Calculated results with some random noise added

Formula & Symmetry & System & Method & Remark & Binding energy with pair and constituents neutral [eV] \\
\hline
alpha-quartz SiO2 & P3221 & F_i defect with P at a site normally held by Si as its nearest neighbour & approximate HSE06 & P_Si–F_i(0) is lower with its parts further apart; F_i can rearrange into a lower defect & 5.18 \\